Estimated by a model fitted to DFT

Formula; Functional; Remark; Work of separation [J/m²]
Pnma TiSi(110) on Fd-3m ZrW2(100); estimated r²SCAN+rVV10; -; 4.24
cubic vanadium nitride (100)/rhombohedral trinickel diselenide (01-12) interface; estimated r²SCAN+rVV10; -; 0.64
cubic sodium chloride (110)/rhombohedral RbLaSe2(10-14) interface; estimated r²SCAN+rVV10; -; 0.34
C15 LuIr2(111)/fcc palladium(111) interface; estimated r²SCAN+rVV10; -; 4.31
orthorhombic ruthenium diphosphide (010)/hexagonal copper aluminum oxide (11-20) interface; estimated r²SCAN+rVV10; -; 1.04
WC-type zirconium monotelluride (10-10)/orthorhombic Ir3Si4(100) interface; estimated r²SCAN+rVV10; -; 1.1
trigonal titanium diselenide (0001)/cubic cadmium sulfide (110) interface; estimated r²SCAN+rVV10; this method failed a lab check: work of separation; 0.27
tetragonal dimolybdenum boride (101)/fcc palladium(111) interface; estimated r²SCAN+rVV10; -; 4.65
Cmc21 Sr2Nb2O7(010) on Pm-3m PbTiO3(110); estimated r²SCAN+rVV10; -; 1.1
F-43m NiMnSb(100) on P42/mnm IrO2(100); estimated r²SCAN+rVV10; -; 3.36
rhombohedral zinc metagermanate (0001)/rhombohedral Bi2GeTe4(0001) interface; estimated r²SCAN+rVV10; -; 0.39
platinum(001) on an yttrium tantalate (010) (M′-fergusonite type) substrate; estimated r²SCAN+rVV10; this method failed a lab check: a work of adhesion's change between two substrates; 0.85
scandium(0001) on a Mo-terminated molybdenum diboride (0001) (rhombohedral molybdenum diboride type) substrate; estimated r²SCAN+rVV10; this method has passed no lab check, and failed one on pairs that react; 3.68
orthorhombic Sr2Sn(100)/rhombohedral gallium oxide (01-12) interface; estimated r²SCAN+rVV10; -; 1.31
orthorhombic niobium monoboride (010)/tetragonal niobium arsenide (101) interface; estimated r²SCAN+rVV10; -; 3.89
R-3 Mo3Te4(10-11) on Pnma ZrGe(010); estimated r²SCAN+rVV10; -; 1.35